Estimates, from a fitted model

# ML-estimated bandgap [electronvolts]
BiI0.39Cl0.61 = 0.30
orthorhombic Sn0.81Ge0.19Se (Pnma) = 0.93
In0.05H1.95 = 9.89
K3IrC6S6 = 3.06
Cs2Sn(SbO3)2 = 3.42
RbTb9(Cd2Se9)2 = 1.90
Tm2HgO4 = 3.43
Sr5Nb2Cl2O9 = 4.15
ScFe0.95V0.05O3 = 2.11
LaSeO = 1.74
Y0.9Sc0.1WN3 (R3c) = 1.67
As1.9Te0.1Rh = 0.88
ZrGaNF4 = 4.54
CeTlSe0.12S2.88 = 1.69
Sn0.06Si0.94C = 2.53
monoclinic SiGeSn (Cc) = 0.71